Learned estimates of DFT results (not first-principles results)

ML-r2SCAN gives orthorhombic Ca$_{3}$Ru$_{2}$Zn$_{9}$ (Immm) a ħω_p (max) of 4.34 eV. ML-r2SCAN gives Sr4MgScNi6 (C2/m) a ħω_p (max) of 2.88 eV. ML-r2SCAN gives tetragonal Sn$_{3}$CoPd$_{2}$ (P4/mmm) a ħω_p (max) of 5.52 eV. ML-r2SCAN gives tetragonal Mn$_{2}$Al$_{12}$Ni$_{3}$Pd$_{4}$Rh$_{11}$ (P4/nmm) a ħω_p (max) of 4.12 eV. ML-r2SCAN gives rhombohedral Ba$_{2}$Sr$_{2}$Mg$_{3}$ (R-3m) a ħω_p (max) of 2.41 eV. ML-r2SCAN predicts that Ga3Cu6Ni7 (I4/mmm) has a ħω_p (max) of 5.18 eV. ML-r2SCAN gives TiTa4O (P-3m1) a ħω_p (max) of 4.96 eV. ML-r2SCAN+rVV10 predicts that orthorhombic AgAs$_{3}$ (Pmm2) has a ħω_p (max) of 7.47 eV. ML-r2SCAN predicts that La20Sn9Ge3As4 (R3) has a ħω_p (max) of 0.83 eV. ML-r2SCAN predicts that RhFe2Pt (P4/mmm) has a ħω_p (max) of 4.78 eV. ML-r2SCAN+rVV10 predicts that orthorhombic Cr$_{2}$BiGeS$_{5}$ (Cmc2$_{1}$) has a ħω_p (max) of 2.33 eV. ML-r2SCAN predicts that orthorhombic YMnZn$_{2}$Ga (Imm2) has a ħω_p (max) of 4.22 eV. ML-r2SCAN gives monoclinic BaIrS$_{3}$ (C2/m) a ħω_p (max) of 1.92 eV. ML-r2SCAN gives Zr4Ru5In (P4/mmm) a ħω_p (max) of 4.29 eV. ML-r2SCAN predicts that Ba3Ag4Ga4 (Immm) has a ħω_p (max) of 4.10 eV. ML-r2SCAN predicts that trigonal MgAuP (P3m1) has a ħω_p (max) of 4.59 eV. ML-r2SCAN gives orthorhombic Ba$_{2}$Au$_{3}$As (Fmmm) a ħω_p (max) of 3.15 eV. ML-r2SCAN gives tetragonal Zn$_{9}$Cd$_{4}$N (I4/m) a ħω_p (max) of 5.55 eV. ML-r2SCAN gives Ti2NbPtN (P4/mmm) a ħω_p (max) of 3.97 eV. ML-r2SCAN predicts that orthorhombic La$_{3}$Mg$_{2}$Au$_{3}$As (Amm2) has a ħω_p (max) of 3.49 eV. ML-r2SCAN gives Sr2SbGa2 (C2/m) a ħω_p (max) of 2.91 eV. ML-r2SCAN predicts that monoclinic AsSc$_{5}$Pt$_{4}$ (C2/m) has a ħω_p (max) of 4.48 eV. ML-r2SCAN gives PuPtZn (P-62m) a ħω_p (max) of 2.31 eV. ML-r2SCAN predicts that tetragonal Sn$_{4}$TiAu (P4/mmm) has a ħω_p (max) of 4.46 eV. ML-r2SCAN predicts that monoclinic Ba$_{2}$Na$_{3}$Au$_{4}$ (P2$_{1}$/c) has a ħω_p (max) of 2.61 eV. ML-r2SCAN gives tetragonal Ca$_{3}$Au$_{2}$Ge (P4/mmm) a ħω_p (max) of 6.34 eV. ML-r2SCAN predicts that orthorhombic La$_{8}$Rh$_{2}$Al (Imm2) has a ħω_p (max) of 2.13 eV. ML-r2SCAN gives rhombohedral Yb$_{3}$Al$_{6}$Cu$_{2}$Si (R-3m) a ħω_p (max) of 3.64 eV. ML-r2SCAN gives tetragonal Co$_{2}$Te$_{6}$Pd$_{3}$Rh (I4/mmm) a ħω_p (max) of 3.29 eV. ML-r2SCAN gives tetragonal YCoIrB$_{2}$ (I-4m2) a ħω_p (max) of 5.35 eV. ML-r2SCAN gives tetragonal Fe$_{2}$RuHg (P4$_{2}$/mcm) a ħω_p (max) of 5.29 eV. ML-r2SCAN gives orthorhombic CaAg$_{10}$Zn$_{2}$ (Fmmm) a ħω_p (max) of 6.28 eV.